# Learned estimates of DFT results for materials that may not exist

niobium digermanide contact on aluminum nitride (0001) by ML-r²SCAN with HSE06 band edges (remark: this method failed a lab check) => Ec − EF at the interface 2.59 eV
Mn3GaC contact on 4H-SiC(000-1) by ML-r²SCAN with HSE06 band edges (remark: this method failed a lab check) => Ec − EF at the interface 1.15 eV